Neural-network predictions for materials that may not exist:

| Formula | Space group | Case | Theory | Remark | Result |
|---|---|---|---|---|---|
| La7Po8 | #225 | (331) slab | ML-RPBE | - | adsorption energy of O by RPBE -1.9 eV |
| CaNaKGeS4 | #24 | - | ML-r²SCAN | - | mean lattice thermal conductivity with one isotope of each element at 300 K by the Boltzmann equation in r2SCAN 1.3 W/(m K) |
| Cs3O2BF4Br2 | #14 | - | ML-r²SCAN+rVV10 | - | formation energy -2.4 eV per atom |
| amorphous Ge43W51Zr6 at 2.596 g/cm³ | - | - | ML-r²SCAN+rVV10 | a learned potential made the glass | Young's modulus 180 GPa |
| AlN (000-1) covered by WB | - | - | ML-r²SCAN with HSE06 band edges | this method failed a lab check | electron barrier 2.3 eV |
| body-centered cubic columbium | - | dilute Au impurity | ML-r²SCAN | - | heat of solution from its element -0.7 eV |
| La8C3N4 | R-3m | - | ML-r²SCAN | - | shear modulus 40 GPa |
| Al3ZnAg3 | #139 | - | ML-r²SCAN | - | bulk modulus 99 GPa |
| ordered Ta0.75Nb0.25C | #65 | (221) slab | ML-r²SCAN | - | work function 3.5 eV |
| BiZnNb | #139 | - | ML-r²SCAN | - | bulk modulus 88 GPa |
| tetragonal OsAl2 (110) on top of cubic Ca3BiN (110) | - | - | ML-r²SCAN+rVV10 with HSE06 band edges | - | valence offset (film less substrate) -0.6 eV |
| rhombohedral ZrCl2 (0001) on top of rhombohedral AgInO2 (11-20) | - | - | ML-r²SCAN+rVV10 with HSE06 band edges | - | valence offset (film less substrate) 1.0 eV |
| a-AlSeS (atomic ratio Al:Se:S = 12:69:19) | - | - | ML-r²SCAN | a learned potential made the glass | static dielectric constant 8 |
| crystalline Ta3WC4–a-ZrO2 interface, with 4.5 O/nm² at the interface | - | - | ML-r²SCAN | a learned potential made the glass | unrelaxed work of separation 4.0 J/m² |
| ZrThO4 | #13 | - | ML-r²SCAN | - | formation energy -3.9 eV per atom |
| SrSnO3/CaSnO3 on CaTiO3(001) | - | - | an ML model of a dielectric-dependent hybrid with spin–orbit coupling | this method failed a lab check | electron barrier from the first layer into the second 0.4 eV |